disilicon dinitride oxide (Si2ON2) (Cmc2_1, no. 36), Ti replacing Si, in the growth limit that most favours this defect by ML-r²SCAN with HSE06 band edges (remark: further charges may be stable) => midgap formation energy 1.82 eV